Approximate values from a learned model for real and hypothetical materials (not calculations):

With ML-DFT-r2SCAN, we obtain for Sc3AuO (Cmcm) a shear-wave speed c_s of 2.9 km s⁻¹. With ML-DFT-r2SCAN, we obtain for Sc5Al5Fe2C12 (C2/m) a shear-wave speed c_s of 5.4 km s⁻¹. Calculations on LaTi5V5O17 (Cmcm) with ML-r2SCAN+U yield a shear-wave speed c_s of 4.1 km s⁻¹. With ML-DFT-r2SCAN, we obtain for La3ZrO2N3 (Fmm2) a shear-wave speed c_s of 3.1 km s⁻¹. Calculations on Sr4Ge3Ag (P4/mmm) with ML-DFT-r2SCAN yield a shear-wave speed c_s of 2.3 km s⁻¹. With ML-DFT-r2SCAN, we obtain for MnNi5 (Cmmm) a shear-wave speed c_s of 3.4 km s⁻¹. With ML-r2SCAN+U, we obtain for NaCoAlF6 (P-31c) a shear-wave speed c_s of 2.9 km s⁻¹. Calculations on Ca2RhIr3Si4 (P-4m2) with ML-DFT-r2SCAN yield a shear-wave speed c_s of 2.5 km s⁻¹. With ML-DFT-r2SCAN, we obtain for NaPO3 (P-1) a shear-wave speed c_s of 3.1 km s⁻¹. Calculations on CaYMn2 (C2/m) with ML-DFT-r2SCAN yield a shear-wave speed c_s of 2.5 km s⁻¹. Calculations on CeTiAl9Cr4RuPt (P4/mmm) with ML-DFT-r2SCAN yield a shear-wave speed c_s of 3.6 km s⁻¹. With ML-DFT-r2SCAN, we obtain for Zr3Bi (I-4) a shear-wave speed c_s of 2.3 km s⁻¹.